Machine-learning estimates, not calculations

γ-Bi2MoO6(100) with a hexagonal Hf3Al3C5(0001) overlayer | ML-predicted r²SCAN+rVV10 (remark: this method failed a lab check: work of separation) | work of separation: 2.55 J/m^2